These calculated values have been blurred a little, so none is exact

polar orthorhombic HfO2, complex of Al at a Hf site and Ta in place of one Hf atom; approximate HSE06; fixed-charge binding energy for Al_Hf(-1) + Ta_Hf(-1) → Al_Hf–Ta_Hf(-2): -0.09 eV
HfSiO4 (I41/amd), F hopping via vacancies, zircon-type, on O's site, paired with a vacancy of O, charge +1; approximate HSE06; long-range migration barrier (in all three dimensions): 4.46 eV
beta-Si3N4, nearest-neighbor pair of P on the Si site and a P_Si substitution; approximate HSE06; location of ε(0/-2) above the valence band edge: 4.67 eV
germanium, vacancy of Ge next to interstitial Li; approximate HSE06 (remark: the atom fills the vacancy); binding energy for E_F pinned at the conduction band's bottom: 1.44 eV
quartz-type GeO2, Li_int with charge +1; approximate HSE06; migration energy (along [0 0 1]): 0.32 eV
α-quartz SiO2, 1NN complex of the Ga_Si substitutional defect with N substituting for O; approximate HSE06; energy gain upon Ga_Si(0) + N_O(+1) → Ga_Si–N_O(+1): 2.3 eV
alpha-Al2O3, Ti_Al-Y_Al complex; approximate HSE06; binding energy (positive if they attract) (Ti_Al(+1) + Y_Al(+1) → Ti_Al–Y_Al(+2)): -0.34 eV
HfZrO4, F interstitial carrying total charge -1, ordered ferroelectric; approximate r2SCAN; migration barrier (along [0 0 1]): 1.25 eV